Machine-learning estimates, not calculations

orthorhombic hafnium(IV) oxide (HfO₂) (Pca2₁), F interstitial defect paired with a Mo atom occupying a Hf lattice site
functional: surrogate hybrid DFT (HSE06)
association energy for Mo_Hf× + Fᵢ′ -> (Mo_Hf–Fᵢ)′ (positive if bound): 0.11 eV